Estimates for ideal, clean interfaces

crystal  functional  remark  work of separation [J/m²]
P4/mmm FePt(001) on P63/mmc Zn(0001)  estimated r2SCAN+rVV10  -  3.62
Pm-3n Mo3Ga(100) on R-3m PtCoO2(11-20)  estimated r2SCAN+rVV10  -  3.32
YZn(100) deposited on copper dialuminide (110)  estimated r2SCAN+rVV10  -  2.78
ScPt(111) deposited on Y₃Ge₅(001)  estimated r2SCAN+rVV10  -  2.5
cubic carbon(100) deposited on AlInP₂(001) [zincblende (100)]  estimated r2SCAN+rVV10  -  2.89
Fm-3m ZrN(100) on P6322 Ni3N(0001)  estimated r2SCAN+rVV10  -  3.25
Pmc21 InGaN2(110) [wurtzite (10-10)] on Cmcm BaPdS2(010)  estimated r2SCAN+rVV10  -  1.58
P63/mmc NiSb(10-10) on R-3m NaLuS2(10-14)  estimated r2SCAN+rVV10  this method failed a lab check: work of separation  0.42